Machine-learning estimates for known or invented materials (not first-principles results):

Rb<sub>2</sub>PuS<sub>3</sub> (rubidium plutonium sulfide) (space group C2/m, monoclinic), 300 K / ML-r²SCAN+rVV10 / monoisotopic lattice thermal conductivity: 1.76 W/(m K)
Sr<sub>2</sub>ScFeO<sub>5</sub> (strontium scandium iron oxide) (space group Cmc2<sub>1</sub>, orthorhombic), 300 K / ML-r²SCAN+U / monoisotopic lattice thermal conductivity: 4.1 W/(m K)
Sn<sub>7</sub>TcO<sub>16</sub> (tin technetium oxide) (space group Immm, orthorhombic), 300 K / ML-r²SCAN / monoisotopic lattice thermal conductivity: 35 W/(m K)
Co<sub>2</sub>SnTe (cobalt tin telluride) (space group I-42d, tetragonal) / ML-r²SCAN+rVV10 / mean κ<sub>lat</sub> at 300 K with no phonon–isotope scattering (r2SCAN phonon BTE): 8.1 W/(m K)
LiLuO<sub>2</sub> (lithium lutetium oxide) (space group I4<sub>1</sub>/amd, tetragonal) / ML-r²SCAN / mean κ<sub>lat</sub> at 300 K with no phonon–isotope scattering (r2SCAN phonon BTE): 3.6 W/(m K)
scheelite HfGeO<sub>4</sub> / ML-r²SCAN / mean κ<sub>lat</sub> at 300 K with no phonon–isotope scattering (r2SCAN phonon BTE): 12.8 W/(m K)
YBiSb2O8 (space group P2/c) / ML-r²SCAN / mean κ<sub>lat</sub> at 300 K with no phonon–isotope scattering (r2SCAN phonon BTE): 4.7 W/(m K)
Na2LiSc3Se6 (space group C2/m), at 300 K / ML-r²SCAN+rVV10 / monoisotopic lattice thermal conductivity: 2.83 W/(m K)
Cs<sub>2</sub>Sc<sub>3</sub>AgP<sub>4</sub>S<sub>16</sub> (space group P2<sub>1</sub>/c, monoclinic), 300 K / ML-r²SCAN / monoisotopic lattice thermal conductivity: 0.49 W/(m K)
BaAlH<sub>5</sub> (barium aluminum hydride) (space group Pnma, orthorhombic), 300 K / ML-r²SCAN / monoisotopic lattice thermal conductivity: 3.05 W/(m K)
PdBe<sub>2</sub>S<sub>3</sub> (palladium beryllium sulfide) (space group P1, triclinic), temperature: 300 / ML-r²SCAN / mean κ<sub>lat</sub> at 300 K with no phonon–isotope scattering (r2SCAN phonon BTE): 22.2 W/(m K)
CsNaO<sub>2</sub> (cesium sodium oxide) (space group Cmcm, orthorhombic), 300 K / ML-r²SCAN / monoisotopic lattice thermal conductivity: 1.91 W/(m K)
tetragonal double perovskite Sr<sub>2</sub>FeNbO<sub>6</sub>, 300 K / ML-r²SCAN+U / monoisotopic lattice thermal conductivity: 2.97 W/(m K)
Rb<sub>2</sub>NaIrO<sub>6</sub> (rubidium sodium iridium oxide) (space group Fm-3m, cubic), 300 K / ML-r²SCAN / monoisotopic lattice thermal conductivity: 3.3 W/(m K)
YScPbO<sub>5</sub> (yttrium scandium lead oxide) (space group Imm2, orthorhombic), 300 K / ML-r²SCAN / monoisotopic lattice thermal conductivity: 6.6 W/(m K)
Cu<sub>2</sub>Si<sub>2</sub>PtO<sub>8</sub> (space group P222<sub>1</sub>, orthorhombic), 300 K / ML-r²SCAN+U / monoisotopic lattice thermal conductivity: 7.5 W/(m K)
MgCdSe<sub>2</sub> (magnesium cadmium selenide) (space group P-4m2, tetragonal), 300 K / ML-r²SCAN+rVV10 / monoisotopic lattice thermal conductivity: 7.3 W/(m K)
NaPdPS<sub>4</sub> (space group I4/mcm, tetragonal), 300 K / ML-r²SCAN / monoisotopic lattice thermal conductivity: 1.71 W/(m K)
AgNi(SO<sub>4</sub>)F (space group P-1, triclinic), 300 K / ML-r²SCAN+U / monoisotopic lattice thermal conductivity: 1.10 W/(m K)
InGaAg<sub>5</sub>PSe<sub>2</sub>S<sub>6</sub> (space group C2, monoclinic), 300 K / ML-r²SCAN+rVV10 / monoisotopic lattice thermal conductivity: 0.35 W/(m K)
FeGa<sub>2</sub>Se<sub>4</sub> (iron gallium selenide) (space group P-42m, tetragonal), 300 K / ML-r²SCAN / monoisotopic lattice thermal conductivity: 10.4 W/(m K)
Ba<sub>2</sub>ZnSe<sub>3</sub> (barium zinc selenide) (space group Pnma, orthorhombic), temperature: 300 / ML-r²SCAN+rVV10 / mean κ<sub>lat</sub> at 300 K with no phonon–isotope scattering (r2SCAN phonon BTE): 1.59 W/(m K)
NaZn<sub>3</sub>Ag<sub>2</sub>P<sub>3</sub>O<sub>12</sub> (space group P4/mmm, tetragonal), 300 K / ML-r²SCAN+U / monoisotopic lattice thermal conductivity: 1.30 W/(m K)
K<sub>2</sub>MgGeSe<sub>3</sub>S (space group Cm, monoclinic), 300 K / ML-r²SCAN / monoisotopic lattice thermal conductivity: 1.09 W/(m K)
ZrMnSnGeF<sub>12</sub> (space group Cmme, orthorhombic), 300 K / ML-r²SCAN+rVV10 / monoisotopic lattice thermal conductivity: 1.10 W/(m K)
SrCdSi<sub>2</sub>P<sub>4</sub> (space group I-4, tetragonal) / ML-r²SCAN / mean κ<sub>lat</sub> at 300 K with no phonon–isotope scattering (r2SCAN phonon BTE): 1.99 W/(m K)
Cu<sub>5</sub>V<sub>2</sub>O<sub>10</sub> (copper vanadium oxide) (space group P-1, triclinic), 300 K / ML-r²SCAN+U / monoisotopic lattice thermal conductivity: 2.59 W/(m K)
Li<sub>2</sub>In<sub>5</sub>GaSe<sub>10</sub> (lithium indium gallium selenide) (space group P4<sub>2</sub>/mcm, tetragonal), 300 K / ML-r²SCAN / monoisotopic lattice thermal conductivity: 2.06 W/(m K)
LiMgGaRhF<sub>9</sub> (space group P-1, triclinic), 300 K / ML-r²SCAN / monoisotopic lattice thermal conductivity: 5.4 W/(m K)
Cd<sub>5</sub>SeS<sub>4</sub> (space group P3m1, trigonal), 300 K / ML-r²SCAN / monoisotopic lattice thermal conductivity: 6.8 W/(m K)
K2MgSiSeS3 (space group Cm), at 300 K / ML-r²SCAN / monoisotopic lattice thermal conductivity: 1.30 W/(m K)
Ca<sub>2</sub>Sc<sub>2</sub>O<sub>5</sub> (calcium scandium oxide) (space group P2<sub>1</sub>/m, monoclinic), 300 K / ML-r²SCAN / monoisotopic lattice thermal conductivity: 6.0 W/(m K)